Machine-learning estimates, not calculations

{"formula": "trinickel boride (001)/copper (100) stack", "xc": "surrogate r2SCAN+rVV10", "work per unit area to separate the interface into two free surfaces [J m⁻²]": 4.03}